Properties predicted by machine learning for real and hypothetical materials (not calculations):

the Ir(100)–ZrSe2 monolayer interface was studied in ML-r2SCAN+rVV10 with HSE06 band edges (remark: this method failed a lab check), where its n-SBH equals 0.50 eV.
Within ML-r2SCAN+rVV10 with HSE06 band edges, monolayer GeS on PtTe (remark: this method failed a lab check) is found to have an n-SBH of 1.56 eV.
the Pb(110)–PbI2 monolayer interface was studied in ML-r2SCAN+rVV10 with HSE06 band edges (remark: this method failed a lab check), where its n-SBH equals -0.28 eV.
the Au(110)–ZrS3 monolayer interface was studied in ML-r2SCAN+rVV10 with HSE06 band edges (remark: this method failed a lab check), where its n-SBH equals 0.11 eV.
the IrTe2–ZrSe2 monolayer interface was studied in ML-r2SCAN+rVV10 with HSE06 band edges (remark: this method failed a lab check), where its n-SBH equals 0.26 eV.
Within ML-r2SCAN+rVV10 with HSE06 band edges, the ZrSiSe–MoSSe monolayer (S side down) interface (remark: this method failed a lab check) is found to have an n-SBH of 0.64 eV.
Within ML-r2SCAN+rVV10 with HSE06 band edges, the Zr(0001)–WSSe monolayer (S side down) interface (remark: this method failed a lab check) is found to have an n-SBH of 0.70 eV.
Within ML-r2SCAN+rVV10 with HSE06 band edges, the NbC(100)–BiOBr monolayer interface (remark: this method failed a lab check) is found to have an n-SBH of -0.55 eV.
Within ML-r2SCAN+rVV10 with HSE06 band edges, the NbSe2–MoSSe monolayer (Se side down) interface (remark: this method failed a lab check) is found to have an n-SBH of 1.73 eV.
Within ML-r2SCAN+rVV10 with HSE06 band edges, monolayer PdSe2 on Ag(111) (remark: this method failed a lab check) is found to have an n-SBH of 0.72 eV.
monolayer SnS2 on CuZn(110) was studied in ML-r2SCAN+rVV10 with HSE06 band edges (remark: this method failed a lab check), where its n-SBH equals 0.66 eV.
monolayer MoSSe (S side down) on As(0001) was studied in ML-r2SCAN+rVV10 with HSE06 band edges (remark: this method failed a lab check), where its n-SBH equals 0.17 eV.
Within ML-r2SCAN+rVV10 with HSE06 band edges, the NbSe2–MoSe2 monolayer interface (remark: this method failed a lab check) is found to have an n-SBH of 1.63 eV.
Within ML-r2SCAN+rVV10 with HSE06 band edges, the 1T-TaSe2–BiOBr monolayer interface (remark: this method failed a lab check) is found to have an n-SBH of 0.17 eV.
the Cd(0001)–MoSSe monolayer (Se side down) interface was studied in ML-r2SCAN+rVV10 with HSE06 band edges (remark: this method failed a lab check), where its n-SBH equals 0.49 eV.
the Pt(111)–WSi2N4 monolayer interface was studied in ML-r2SCAN+rVV10 with HSE06 band edges (remark: this method failed a lab check), where its n-SBH equals 1.98 eV.